At the ML-r2SCAN meta-GGA level, rhombohedral CaGa2AlON3 [R3m, #160] shows an average linear thermal expansion coefficient at 300 K of 4.8 ppm/K.
At the ML-r²SCAN, quasi-harmonic to first order level, rhombohedral ZnSnO3 [R3c, #161] shows an average linear CTE at 300 K (r2SCAN) of 7.3 ppm/K.
According to ML-r2SCAN meta-GGA, cubic FeAg3 [Pm-3m, #221] has an average linear thermal expansion coefficient at 300 K of 19.0 ppm/K.
According to ML-r²SCAN, quasi-harmonic to first order, FeSiP6 [C2/m] has an average linear CTE at 300 K (r2SCAN) of 6.2 ppm/K.
At the ML-r2SCAN meta-GGA level, tetragonal YAg2Sn2 [I4/mmm, #139] shows an average linear thermal expansion coefficient at 300 K of 16.9 ppm/K.
At the ML-r2SCAN meta-GGA level, alpha-Be3N2 shows an average linear thermal expansion coefficient at 300 K of 6.8 ppm/K.
According to ML-r²SCAN, quasi-harmonic to first order, rhombohedral Ru5Ga2C3 [R-3m, #166] has an average linear CTE at 300 K (r2SCAN) of 8.0 ppm/K.
According to ML-r2SCAN meta-GGA, rhombohedral LaSc3Al8 [R3m, #160] has an average linear thermal expansion coefficient at 300 K of 11.5 ppm/K.
According to ML-r2SCAN meta-GGA, Pr4PdHg [F-43m] has an average linear thermal expansion coefficient at 300 K of 12.8 ppm/K.
According to ML-r²SCAN+rVV10, quasi-harmonic to first order, orthorhombic ordered CdSe0.5S0.5 [Pmc21, #26] has an average linear CTE at 300 K (r2SCAN) of 3.5 ppm/K.
At the ML-r2SCAN meta-GGA level, Mg2MnN2 [I4/mmm] shows an average linear thermal expansion coefficient at 300 K of 10.4 ppm/K.
At the ML-r2SCAN meta-GGA level, hexagonal YZn2 [P6/mmm, #191] shows an average linear thermal expansion coefficient at 300 K of 14.7 ppm/K.
According to ML-r2SCAN meta-GGA, triclinic Zn2TiAl [P1, #1] has an average linear thermal expansion coefficient at 300 K of 13.1 ppm/K.
According to ML-r²SCAN+rVV10, trigonal Sb4Te3SeS2 [P-3m1, #164] has an average linear thermal expansion coefficient at 300 K of 17.0 ppm/K.
According to ML-r²SCAN, quasi-harmonic to first order, Zr2Co6C [Fm-3m] has an average linear CTE at 300 K (r2SCAN) of 9.1 ppm/K.
According to ML-r²SCAN, quasi-harmonic to first order, tetragonal Sc5InGe5O [I-4, #82] has an average linear CTE at 300 K (r2SCAN) of 13.3 ppm/K.
According to ML-r²SCAN, quasi-harmonic to first order, tetragonal Th2HfC2Se2 [I4/mmm, #139] has an average linear CTE at 300 K (r2SCAN) of 8.1 ppm/K.
At the ML-r²SCAN, quasi-harmonic to first order level, tetragonal Ca3GaN [P4/mmm, #123] shows an average linear CTE at 300 K (r2SCAN) of 14.2 ppm/K.
According to ML-r²SCAN, quasi-harmonic to first order, orthorhombic ordered Hf0.5Ti1.5Ga [Pmc21, #26] has an average linear CTE at 300 K (r2SCAN) of 8.9 ppm/K.
At the ML-r²SCAN, quasi-harmonic to first order level, Nb2CdO [Cmcm] shows an average linear CTE at 300 K (r2SCAN) of 9.1 ppm/K.
At the ML-r2SCAN meta-GGA level, Sr5CaZnPdRhO12 [P1] shows an average linear thermal expansion coefficient at 300 K of 11.4 ppm/K.
According to ML-r2SCAN meta-GGA, monoclinic SrZnAl2S5 [P21/c, #14] has an average linear thermal expansion coefficient at 300 K of 12.9 ppm/K.
At the ML-r2SCAN meta-GGA level, tetragonal SrMoWC [P4mm, #99] shows an average linear thermal expansion coefficient at 300 K of 7.3 ppm/K.
According to ML-r2SCAN meta-GGA, trigonal La3IrSi6O18 [P3, #143] has an average linear thermal expansion coefficient at 300 K of 3.7 ppm/K.
At the ML-r²SCAN, quasi-harmonic to first order level, cubic Cs2AgAlF6 [Fm-3m, #225] shows an average linear CTE at 300 K (r2SCAN) of 24.4 ppm/K.
According to ML-r²SCAN+rVV10, trigonal ordered MoSe1.5S0.5 [P3m1, #156] has an average linear thermal expansion coefficient at 300 K of 7.7 ppm/K.
According to ML-r2SCAN meta-GGA, cubic ZrRh3B [Pm-3m, #221] has an average linear thermal expansion coefficient at 300 K of 7.8 ppm/K.
At the ML-r²SCAN, quasi-harmonic to first order level, orthorhombic Y3AlN [Cmcm, #63] shows an average linear CTE at 300 K (r2SCAN) of 8.9 ppm/K.
According to ML-r²SCAN, quasi-harmonic to first order, HfMg3Al2Ag9 [P-3m1] has an average linear CTE at 300 K (r2SCAN) of 18.4 ppm/K.
According to ML-r2SCAN meta-GGA, tetragonal NaAl7V2O11 [P42/mcm, #132] has an average linear thermal expansion coefficient at 300 K of 5.4 ppm/K.
According to ML-r²SCAN, quasi-harmonic to first order, cubic CaMgRuH6 [F-43m, #216] has an average linear CTE at 300 K (r2SCAN) of 18.6 ppm/K.
According to ML-r²SCAN, quasi-harmonic to first order, CoNiGe [Pnma] has an average linear CTE at 300 K (r2SCAN) of 13.4 ppm/K.